CaLaMnSnO6 (P1) by ML-r²SCAN+U+rVV10 -> estimated band gap E_g 1.06 eV
Y3RuAu2 (P4/mmm) by ML-DFT (r2SCAN) -> modulus of elasticity in shear 38.3 GPa
CaLa7AlIn7Ru8 (Pnma) by ML-DFT (r2SCAN) -> E_f -0.46 eV per atom
Be4Pd2Se5S (P42/mcm) by ML-DFT (r2SCAN) -> electron effective mass m* 0.51 mₑ
C2H4PdN8O2 (P-1), (10-1) face by ML-r²SCAN+rVV10 -> surface energy per unit area 0.20 J m-2
SrCu2Zn2 (C2/c) by ML-DFT (r2SCAN) -> estimated band gap E_g 0.00 eV
KBaLaSi2O7 (P21/c), Ba vacancy by ML-DD-RSH-CAM (remark: further charges may be stable) -> (+1/0) donor level above the valence band 1.48 eV
ScCo2Ni2ZnSn2 (P-4m2) by ML-DFT (r2SCAN) -> estimated band gap E_g 0.00 eV
Pb2Mn2WO9 (P-1) by ML-hybrid DFT (HSE06) -> clamped-ion dielectric permittivity ε(∞) 5.64
Ni(IO3)2 (Pa-3) by ML-r²SCAN+U -> incompressibility 40.6 GPa
Rb4BaCdSe4 (I222) by ML-r²SCAN+rVV10 -> modulus of elasticity in shear 9.0 GPa
ScCdAsSe (P3m1) by ML-r²SCAN+rVV10 -> E_f -1.07 eV per atom
Ru(0001)/lithium metasilicate-type Li2SiO3(100) by ML-r²SCAN+rVV10 (remark: this method failed a lab check) -> interface separation energy 0.61 J m-2
ScTaO4 (P2/c), tungsten incorporated on the tantalum sublattice by ML-r²SCAN with HSE06 band edges (remark: further charges may be stable) -> (+1/0) donor level above the valence band 4.07 eV
InAlAs (In fraction 0.625)–InAlAs (In fraction 0.875) heterointerface, coherently strained to (001)-oriented InP by ML-HSE06 with spin–orbit coupling (remark: this method failed a lab check) -> conduction-band edge of In0.875Al0.125As above that of In0.625Al0.375As -0.35 eV
amorphous Sb22Ag4Se74 by ML-r²SCAN with HSE06's shift (remark: a learned potential made the glass; this method failed a lab check) -> estimated optical gap E_opt from Tauc extrapolation 1.10 eV